Predictions of a model fitted to DFT for materials that may not exist:

When Cu2Cd (space group P63/mmc) is calculated with ML-DFT-r2SCAN, the heat of formation is 0.05 eV atom⁻¹.
When Sr5Ga2PbSe6S3 (space group C2/m) is calculated with ML-r2SCAN+rVV10, the heat of formation is -1.72 eV atom⁻¹.
When BaCaMnS3 (space group Pnma) is calculated with ML-DFT-r2SCAN, the heat of formation is -1.99 eV atom⁻¹.
We ran ML-DFT-r2SCAN on Mn3Co4Ge (space group P4/nmm) and found that its heat of formation is -0.20 eV atom⁻¹.